Estimates for ideal, clean interfaces

At the estimated r2SCAN+rVV10 level, CoGe (001) on top of Cu (100) shows a work of interfacial separation of 2.88 J/m^2.